Machine-learning estimates, not calculations

Calculations on the I$_{\mathrm{O}}$–I$_{\mathrm{O}}$ pair in beta-Ga$_2$O$_3$ with ML-estimated HSE06 (remark: shallow levels aren't counted) yield a (3+/2+) CTL below the CBM of 3.72 eV. Calculations on Sn on Al's site next to a vacancy of N in wurtzite AlN (space group P63mc) with surrogate HSE06 yield a pairing energy (Sn$_{\mathrm{Al}}$ (q = -1) + Va$_{\mathrm{N}}$ (q = -2) -> (Sn$_{\mathrm{Al}}$-Va$_{\mathrm{N}}$) (q = -3), positive = bound) of 2.97 eV. With surrogate HSE06, we obtain for the Na$_{\mathrm{La}}$–C$_{\mathrm{O}}$ pair in hexagonal La$_2$O$_3$ a pairing energy (neutral defects, positive = bound) of 5.09 eV. With estimated HSE06, we obtain for the F$_{\mathrm{i}}$–N$_{\mathrm{O}}$ pair in hexagonal GeO$_2$ (remark: shallow levels aren't counted) a (3+/2+) CTL above the VBM of 0.45 eV. With ML-HSE06, we obtain for the Zr$_{\mathrm{Si}}$–Zn$_{\mathrm{Si}}$ pair in low quartz (SiO$_2$) a pairing energy (neutral defects, positive = bound) of 1.02 eV. Calculations on a defect pair of a vanadium interstitial defect and a Sr substitutional on Hf in monoclinic HfO$_2$ with ML-predicted HSE06 yield a pairing energy (Sr$_{\mathrm{Hf}}$ (q = -2) + vanadium$_{\mathrm{i}}$ (q = +1) -> (Sr$_{\mathrm{Hf}}$-vanadium$_{\mathrm{i}}$) (q = -1), positive = bound) of 0.9 eV. With ML-r²SCAN, we obtain for Ni$_{\mathrm{i}}$ diffusion in SiC (space group P6$_3$mc) (4H, q = +1) a migration barrier of 1.65 eV. With ML-estimated r²SCAN, we obtain for Mo$_{\mathrm{i}}$ diffusion in titanium oxide (TiO$_2$) (space group P4$_2$/mnm) (rutile, q = +6) a migration barrier of 1.31 eV.